Estimates, from a fitted model

ML-estimated room-temperature thermal conductivity [W/(m K)]
VGeTe3 | 1.47
Ni3GeS5 | 3.34
ZrBr4 | 0.93
Sm0.1Y1.9Ru2O7 | 3.85
Zr5AlAs2 | 8.1
NiAs3 | 16.2
Ba3.94Ca0.06GdB3O10 | 1.51
TbEuS3 | 1.73
Ba3Sr15YAgTe20 | 1.10
Sr0.19Ca0.81F2 | 4.29
Ca2.95Fe0.05Al2Si3O12H0.28 | 6.0
Re3Te4F | 1.72
Sm3Lu5O12 | 3.49
Ag0.95Cu0.05InTe2 | 1.50
Sn2S3F2 | 1.60
BaCrAs2O7 | 2.38
CsNa2I3 | 0.67
K4CdI6 | 0.464
BiSnTe3 | 0.62
bromine monofluoride | 1.32
GaSiS3 | 2.85
EuGa3Pb5Se3O17 | 1.25
GdAgSO | 1.68
Ag3AsSe4 | 0.371
AgOScTe | 1.46
KTl2I3 | 0.342
Cr2Nb2O11 | 3.71
Ga3BiI12 | 0.491
MnGeSe3 | 2.78
SrZrMgO4 | 3.15
Pr3MgBi5 | 7.4
HoSc3B4O12 | 7.2